Surrogate-model predictions

| compound | symmetry | system | theory | result |
|---|---|---|---|---|
| α-Al2O3 | R-3c | Si on Al's site next to interstitial K | ML-predicted DFT-HSE06 | association energy (> 0 is attractive) for Si_Al⁺ + K_i⁺ ⇌ (Si_Al-K_i)²⁺ -0.29 eV |
| ZnTe | F-43m | Lu on Zn's site next to interstitial vanadium (V, which isn't a vacancy) | ML-DFT-HSE06 | association energy (> 0 is attractive) for Lu_Zn⁺ + vanadium_i⁺ ⇌ (Lu_Zn-vanadium_i)²⁺ -0.04 eV |
| MgO | Fm-3m | Sc on Mg's site next to Sr on Mg's site | ML-predicted DFT-HSE06 | association energy (> 0 is attractive) for Sc_Mg⁰ + Sr_Mg⁰ + e⁻ ⇌ (Sc_Mg-Sr_Mg)⁻ 0.22 eV |
| zinc-blende GaP | F-43m | Al on Ga's site next to Li on Ga's site | ML-DFT-HSE06 | association energy (> 0 is attractive) for Al_Ga⁰ + Li_Ga²⁻ ⇌ (Al_Ga-Li_Ga)²⁻ 0.01 eV |
| zinc-blende Si0.5Ge0.5 | F-43m, #216 | Zn-Mn pair (Zn_Ge–Mn_i), atomically ordered alloy | estimated DFT-HSE06 | association energy (> 0 is attractive) for Zn_Ge²⁻ + Mn_i⁺ ⇌ (Zn_Ge-Mn_i)⁻ 1.03 eV |
| zinc-blende SiC | - | Al-Re pair (Al_Si–Re_C) | ML-predicted DFT-HSE06 | association energy (> 0 is attractive) for Al_Si⁻ + Re_C²⁺ ⇌ (Al_Si-Re_C)⁺ 1.53 eV |
| monoclinic HfO2 | P21/c | Ca on Hf's site next to interstitial Na | ML-DFT-HSE06 | association energy (> 0 is attractive) for Ca_Hf⁰ + Na_i⁺ ⇌ (Ca_Hf-Na_i)⁺ 0.25 eV |
| α-GaN | - | Sc-N pair (Sc_Ga–N_i) | surrogate DFT-HSE06 | association energy (> 0 is attractive) for Sc_Ga⁰ + N_i⁰ ⇌ (Sc_Ga-N_i)⁰ 0.52 eV |
| 2H-WSe2 | - | C-Na pair (C_Se–Na_i) | ML-DFT-HSE06 | association energy (> 0 is attractive) for neutral defects 1.62 eV |
| cubic C | Fd-3m, #227 | B-vacancy pair (B_C–V_C) | ML-DFT-HSE06 | association energy (> 0 is attractive) for B_C⁻ + V_C²⁻ ⇌ (B_C-V_C)³⁻ 1.3 eV |
| 2H-MoS2 | P63/mmc | O on S's site next to Se on S's site | ML-predicted DFT-HSE06 | association energy (> 0 is attractive) for O_S⁰ + Se_S⁰ ⇌ (O_S-Se_S)⁰ 0.01 eV |
| low quartz (SiO2) | - | C-Cu pair (C_Si–Cu_Si) | estimated DFT-HSE06 | association energy (> 0 is attractive) for neutral defects 1.36 eV |